Formula; Space group; Theory; Remark; Result
Y2In2SnGeS8; C2221; ML-DFT (r2SCAN); -; estimated band gap 1.11 eV
film of Ce(111) on MgWO4(010); -; ML-r2SCAN+rVV10; this method failed a lab check; work of separation 1.53 J/m²